Estimates, from a fitted model

Each compound, then its ML-estimated specific electrical resistance [μΩ cm]
LuCoAsO: 150
TbGa$_{4}$Ni$_{9}$: 63
Ta$_{0.19}$Ir$_{0.81}$: 18.1
Co$_{3}$N: 95
Dy$_{3}$Zn$_{4}$Pd$_{4}$: 33.9
Zr$_{2}$AlN: 39.8
Pb$_{2}$Ge$_{3}$Ir: 93
Zr$_{2}$SiSe: 71
Hf4Mn2O (Fd-3m): 154
ZrAs$_{2}$Os$_{2}$: 141
Si$_{2}$Pd: 36.9
CoAg$_{0.4}$Cu$_{0.6}$Se: 181
EuSnNi: 89
Sc$_{3}$Cr$_{2}$Bi$_{3}$P$_{8}$: 128
W$_{4}$Cu$_{2}$O: 66
W$_{2}$MnGa: 55
Sr3Mn3Co6As8: 128
CeNbSb$_{3}$: 117
orthorhombic Y$_{7}$In (No. 65): 122
ScAg$_{3}$: 13.9
Ce$_{5}$Si$_{3}$: 240
Yb$_{3}$MgAl$_{12}$: 32.9
TaSnS: 79
V2Co: 80